# ML estimates (not simulated directly)

compound, symmetry, case, theory, specific surface energy [J m-2]
monoclinic FeAgB8, P2/m, (111) face, ML-r²SCAN, 1.75